Estimates for ideal, clean interfaces

PrCd(111) [Pm-3m] on top of W<sub>2</sub>C(010) [Pbcn] / ML-estimated r²SCAN+rVV10 / work of separation: 3.6 J/m²